Output of a DFT surrogate for materials that may not exist (not first-principles results)

ML-r2SCAN run on Hf2MoCu (P4/mmm) finished: energy of formation = -0.12 eV/atom
ML-r2SCAN+rVV10 with HSE06 band edges run on F-43m YPtSb(110) on I4/mmm BaO2(001) finished: valence offset (film less substrate) = 2.75 eV
ML-r2SCAN run on Y2Ni2Cu (C2/c) finished: energy of formation = -0.32 eV/atom
ML-r2SCAN run on MgSr3O4(102) (Pmc21) finished: ionization energy = 3.49 eV
ML-r2SCAN with HSE06 band edges run on MgFeGa4O8 (Cm), Li incorporated on the Mg sublattice (remark: further charges may be stable) finished: transition level above valence band (0/-1) = 1.02 eV
ML-r2SCAN run on Co7ZnB4 (Pmm2) finished: energy of formation = -0.16 eV/atom
ML-r2SCAN run on amorphous Sb78La18Y4 oxide (remark: a learned potential made the glass) finished: formation energy = -2.12 eV/atom
ML-r2SCAN run on Sr7Y2O10(10-11) (R-3m) finished: surface energy = 1.05 J/m2